# Values estimated by a neural network for possibly hypothetical materials (not calculations)

Al₂B₃SbMo₆ (I4̄2d, tetragonal), B–Mo antisite pair, charge: 0 by ML-r2SCAN => antisite pair formation energy (nearby sites) 4.2 eV
GaN(101̄0) with a CoAl overlayer by ML-r2SCAN with HSE06 band edges (remark: this method failed a lab check) => φBn 0.9 eV
R-3m Ti5Al2C3(0001) on P-4m2 AlInP2(100) [zincblende (110)] by ML-r2SCAN+rVV10 (remark: this method failed a lab check) => interfacial work of separation 3.2 J/m2
WTi₂CoN₅ (P1, triclinic), vacant N site by ML-r2SCAN with HSE06 band edges (remark: further charges may be stable) => transition level ε(+/0) measured from the VBM 1.1 eV
GaSb(100) with a TiAl overlayer by ML-r2SCAN => interfacial energy per unit area (γ_int) 0.7 J/m2
Cu₂Cr₂O₇ (copper(I) dichromate) (C2/c, monoclinic), Cuᵢ diffusion, ion charge: 2, path: the easiest by ML-r2SCAN+U on a learned potential's paths => diffusion barrier 0.4 eV
Au₁₆Sn₄Ti₃Ba₃Rb₆ (I4̄2m, tetragonal) by ML-r2SCAN+rVV10 => me* 0.8 m_0
Cu₂ZnSiSe₄ (copper zinc silicon selenide) (Pmn2₁, orthorhombic), antisite Si on the Cu sublattice, in the growth that favours it most by ML-r2SCAN with HSE06 band edges (remark: further charges may be stable) => formation energy with the Fermi level at midgap 2.9 eV
orthorhombic Cr₃C₂(001) on top of rhombohedral CdCl₂(0001) by ML-r2SCAN+rVV10 (remark: this method failed a lab check) => interfacial work of separation 0.7 J/m2
melt-quenched amorphous La₀.₆₂Zr₀.₂₈Hf₀.₁O₁.₆₉ by ML-r2SCAN+rVV10 (remark: a learned potential made the glass) => density ρ 6.3 g/cc
Au₅PtNiZnHf₄ (P1, triclinic) by ML-r2SCAN => plasma frequency 2.9 eV
Zn₃CuLa₂ (P6₃/mmc, hexagonal), (101̄3) facet by ML-r2SCAN => E_vac − EF 3.0 eV
BaNb₂O₆ (barium metaniobate) (Pbam, orthorhombic), substitutional Mo impurity at the Nb site, in the growth that favours it most by ML-r2SCAN with HSE06 band edges (remark: further charges may be stable) => formation energy with the Fermi level at midgap -1.1 eV
Rb4Re2O9 (P1) by ML-r2SCAN => shear modulus of elasticity 9 GPa
CoLi₃F₆ (R3, rhombohedral) by ML-r2SCAN => electronic dielectric permittivity εel (r2SCAN meta-GGA) 2.5
B₄Ba₃LaC₄O₁₂SeF₃ (Pmm2, orthorhombic) by ML-HSE06 => predicted bandgap 3.2 eV
a-Al₂O₃ with a crystalline PdN overlayer, with 4.5 O/nm² at the interface by ML-r2SCAN (remark: a learned potential made the glass; this method failed a lab check) => effective work function of the metal on the dielectric 5.5 eV
BaTiO₃–BaHf₀.₇₅Sn₀.₂₅O₃ heterointerface, coherently strained to (001)-oriented SrTiO₃ by an ML model of a dielectric-dependent hybrid + spin-orbit coupling (remark: this method failed a lab check) => CBO (BaHf₀.₇₅Sn₀.₂₅O₃ − BaTiO₃) 2.3 eV
Zn2BiBS2N2 (P21/c) by ML-HSE06 with spin-orbit coupling where it matters, over all directions => me* 0.5 m_0
Al2SiO5 (P21/c), at 300 K by ML-r2SCAN => monoisotopic lattice thermal conductivity 20 W/(m·K)
Cu₃MgH (Pm3̄m, cubic) by ML-PBEsol => shear modulus of elasticity 44 GPa
HgCoIn₂GeAs₆ (Pmn2₁, orthorhombic) by ML-r2SCAN => plasma energy ħω_p (r2SCAN) 1.7 eV
CaGd2O4 (Cmcm), at 300 K by ML-r2SCAN => monoisotopic lattice thermal conductivity 4 W/(m·K)
CdC12N2H10Cl2 (P-1) by ML-r2SCAN+rVV10 => me* 5 m_0